# ML estimates for real and hypothetical materials (not calculations)

Compound; Symmetry; Method; Bulk modulus [GPa]
monoclinic VSbP; P2_1/c; ML-DFT-r2SCAN; 108